According to ML-r2SCAN+D3, non-crystalline S48As22Ge17Ga13 (remark: a learned potential made the glass) has a formation energy of -0.28 eV atom⁻¹.
At the ML-r2SCAN with HSE06's shift level, non-crystalline Zr0.87Mg0.08La0.05O1.73N0.11 (remark: a learned potential made the glass; this method failed a lab check) shows an estimated Tauc gap of 4.26 eV.
According to ML-r2SCAN, a-Zn51Na49 (remark: a learned potential made the glass) has a density ρ of 3.71 g/cm³.
At the ML-r2SCAN+U and HSE06 level, KNi2CoO6 [C2/m] shows an electronic contribution to the dielectric constant of 5.54.
At the ML-r2SCAN+U level, the (100) surface of Ba2GdUO6 [Fm-3m] (from the bulk band edges) shows an IP of 3.02 eV.
According to ML-r2SCAN+rVV10, quasi-harmonic to first order, Na3Ca2Ag3P6 [P2_12_12_1] has a direction-averaged linear expansion coefficient αL(300 K) computed with the r2SCAN functional of 18.4 10⁻⁶/K.
At the ML-r2SCAN+rVV10 level, (BiH4)2Ba2P6O18·8H2O [P-1] shows an estimated bandgap energy of 5.22 eV.
At the ML-r2SCAN+rVV10 level, non-crystalline ZrO2-GeO2 (38 mol% GeO2, balance ZrO2) (remark: a learned potential made the glass) shows a density ρ of 5.01 g/cm³.
According to ML-r2SCAN, a neutral Ca vacancy defect (v_Ca) in CaCr2Ga20 [P2/m] (μ_Ca at the Ca-rich limit) has a defect formation energy of 2.34 eV.
At the ML-r2SCAN+rVV10 level, the (10-1) face of RbNa2(OH)3 [P2_1/m] shows a surface energy of 0.37 J m⁻².
According to ML-r2SCAN, Ga2PdAu [Cmce] has a bulk elastic modulus of 124 GPa.
According to ML-r2SCAN+rVV10, the CuAu(101)–C49-type HfSi2(101) interface (remark: this method failed a lab check) has a reversible work per unit area to separate the interface into two free surfaces of 2.62 J m⁻².
According to ML-r2SCAN, Y6Sc24C3Se12S17 [R-3m] has a formation energy per atom of -2.00 eV atom⁻¹.
At the ML-HSE06 with spin–orbit coupling level, the junction between InGaP (In fraction 0.3125) and Ge grown on GaAs(001) (remark: this method failed a lab check) shows an Ec(Ge) - Ec(In0.3125Ga0.6875P) of -0.26 eV.
At the ML-r2SCAN level, KBaInTe2 [R3m] shows an electronic contribution to the dielectric constant of 6.11.
According to ML-HSE06, Zn on the Sc site (Zn_Sc) in ScGa7N8 [Cm] (remark: further charges may be stable) has a donor level (1+/0) above Ev of 0.01 eV.
At the ML-r2SCAN with HSE06 band edges level, Y2Au on AlGaN2(0001) (remark: this method failed a lab check) shows an electron barrier height of 1.16 eV.
According to ML-r2SCAN, BaPtZn2As [I4mm] has a bulk elastic modulus of 74 GPa.
According to ML-HSE06, the (11-1) surface of Bi2MnO4 [C2/c] (from the bulk band edges) has an IP of 4.69 eV.
According to ML-r2SCAN, NbMn4Ir [F-43m] has a bulk elastic modulus of 131 GPa.
At the ML-r2SCAN+rVV10 level, CsSb2O4(PO4) [C2/m] shows a formation energy per atom of -1.93 eV atom⁻¹.
At the ML-r2SCAN+rVV10 level, non-crystalline Y58Se37Ge5 (remark: a learned potential made the glass) shows a density ρ of 5.07 g/cm³.
According to ML-r2SCAN+rVV10, Pnma CuSbS2(001) on Fm-3m Pd(110) (remark: this method failed a lab check) has a work per unit area to separate the interface into two free surfaces of 2.22 J m⁻².
According to ML-r2SCAN, the (201) face of NiCu3 [Cm] has a surface energy of 1.82 J m⁻².